Formula, Space group, Theory, E_f [eV per atom]
NOCl₃, Pnma, ML-HSE06+D3, -0.01
Au₁₂Pt₁₈Ga₃Zn₁₀Mg₅, R3̄m, ML-DFT-r2SCAN, -0.50